## CaO3Sr2 [Immm], F substituting for O (F_{O})
ML-r2SCAN with HSE06 band edges results
remark: further charges may be stable
E(1+/0) - E_VBM: 4.79 eV

## 1L gallium(II) sulfide/zirconium ditelluride interface
ML-r2SCAN+rVV10 with HSE06 band edges results
remark: this method failed a lab check
Ec − EF at the interface: 1.41 eV

## AlCa2Si [Amm2]
ML-r²SCAN results
bulk modulus B0: 46.6 GPa

## Cu2Os [Immm]
ML-r²SCAN results
bulk modulus B0: 232 GPa

## In3RuY6(110) surface [P21/m]
ML-r²SCAN results
WF: 3.42 eV

## C4H10N2O [P21/c], Na substituting for H (Na_{H})
ML-HSE06 results
remark: further charges may be stable
E(0/1-) - E_VBM: 5.45 eV

## Ba8S4Se3 [C2/m]
ML-r2SCAN+rVV10 results
shear modulus μ: 21.5 GPa

## interface between platinum(001) and SrVO3(110)
ML-r2SCAN+rVV10 results
remark: this method failed a lab check
ideal work of separation: 1.41 J m⁻²

## O3PdSe [P21/m], F substituting for O (F_{O})
ML-r2SCAN+rVV10 with HSE06 band edges results
remark: further charges may be stable
E(1+/0) - E_VBM: 1.20 eV

## Ta-Ag-Si amorphous alloy (32 at.% Ag and 14 at.% Si, balance Ta)
ML-r²SCAN results
remark: a learned potential made the glass
ε(0): 19.0

## BaO3Zn2 [Immm], F substituting for O (F_{O})
ML-r2SCAN with HSE06 band edges results
remark: further charges may be stable
E(1+/0) - E_VBM: 3.13 eV

## platinum ditelluride (0001) on top of calcium metaantimonate (10-12)
ML-r2SCAN+rVV10 with HSE06 band edges results
remark: this method failed a lab check
Ec − EF at the interface: 1.19 eV

## Br4Hg3I8Na6 [Pna21]
ML-r²SCAN results
clamped-ion dielectric permittivity ε(∞): 3.66

## Ge2Pd2Sc [I4/mmm]
ML-r2SCAN+rVV10 results
enthalpy of formation: -0.67 eV atom⁻¹

## amorphous Sb37P40Ca23
ML-r2SCAN+rVV10 results
remark: a learned potential made the glass
tensile modulus: 38.1 GPa

## GdSc3Se6(10-10) surface [R-3]
ML-r²SCAN results
valence band maximum below the vacuum level: 5.89 eV

## CsGaSe3 [P21/c], Ga vacancy
ML-DD-RSH-CAM results
remark: further charges may be stable
E(1+/0) - E_VBM: 1.11 eV

## O6PbSi2(102) surface [P21212]
ML-r²SCAN results
specific surface energy: 1.11 J m⁻²

## O6TiVW(110) surface [P42nm], from the bulk band edges
ML-r2SCAN+U results
valence band maximum below the vacuum level: 5.62 eV

## Nd2Th3 [R-3m], (10-14) surface
an ML model of the study of adsorption in HSE06+D4 (starting from r2SCAN's structures) results
OH adsorption energy (HSE06+D4): -2.28 eV

## stack with a mixed oxide of bismuth (50%) and niobium (50%) between amorphous SiO2 and amorphous HfO2 at a coverage of 3.6×10¹⁴ cations/cm²
ML-r²SCAN results
remark: a learned potential made the glass; this method failed a lab check; the HfO2 is largely crystalline
Vth shift: -0.432 V

## F9I3Li4MgO6 [R3c]
ML-r²SCAN results
bulk modulus B0: 38.8 GPa

## a-S-Sb-As (28 at.% Sb and 7 at.% As, balance S)
ML-HSE06 results
remark: a learned potential made the glass
estimated band gap excluding tail states: 2.18 eV

## Sn4SeS3 [Pc]
ML-DD-RSH-CAM with spin-orbit coupling results
estimated bandgap energy: 1.21 eV